Properties predicted by machine learning for known or invented materials.

| formula | symmetry | case | theory | remark | result |
|---|---|---|---|---|---|
| film of hexagonal AlTi4N3(0001) on cubic GaAs(111)A, lattice match 2 | - | - | ML-r2SCAN+rVV10 | this method failed a lab check | work of separation 3.15 J/m² |
| melt-quenched amorphous WAlTi (atomic ratio W:Al:Ti = 76:16:8) | - | - | ML-DFT-r2SCAN | a learned potential made the glass | formation energy 0.28 eV/atom |
| glassy Nb–La–Ge–Pb–O (12.5 at.% Nb, 10.4 at.% La, 6.6 at.% Ge, 5.2 at.% Pb and 65.3 at.% O) | - | - | ML-r2SCAN with HSE06's shift | a learned potential made the glass; this method failed a lab check | estimated Tauc gap 4.17 eV |
| film of cubic TiN(100) on cubic Nb3Al2C(100) | - | - | ML-r2SCAN+rVV10 | this method failed a lab check | work of separation 2.75 J/m² |
| glassy Ti–Si–O (19 at.% Ti, 14.3 at.% Si and 66.7 at.% O) | - | - | ML-r2SCAN with HSE06's shift | a learned potential made the glass; this method failed a lab check | estimated Tauc gap 4.41 eV |
| glassy B:H (60 at.% B and 40 at.% H, ρ = 2.168 g/cm³) | - | - | ML-r2SCAN+rVV10 | a learned potential made the glass | Young's modulus 286 GPa |
| ZnSe(001)/Nb6C5 interface | - | - | ML-r2SCAN with HSE06 band edges | this method failed a lab check | electron barrier 0.92 eV |
| tetragonal PbSnS4 | I-4, tetragonal | (110) surface, from the bulk band edges | ML-DFT-r2SCAN | - | ionization energy 6.27 eV |
| AlGaSb2(001)/Nb3Sb interface | - | - | ML-DFT-r2SCAN | - | interface energy 0.96 J/m² |
| Ir(111) on B2O3(01−11) (trigonal boria structure) | - | - | ML-r2SCAN+rVV10 with HSE06 band edges | - | electron barrier 4.02 eV |
| InGaP (In fraction 0.375)/In0.6875Al0.25Ga0.0625As0.4375P0.5625 on a (001) GaAs substrate | - | - | ML-HSE06 + SOC | this method failed a lab check | electron barrier from the first layer into the second -0.21 eV |
| ScZn2CrGe2W | Pmn21 | - | ML-DFT-r2SCAN | - | formation energy -0.21 eV per atom |